Q: What does ML-DFT (r2SCAN) give for Mg2In17 [R-3m]?
A: The vibrational Helmholtz energy A<sub>vib</sub> at 600 K is -280 meV atom⁻¹.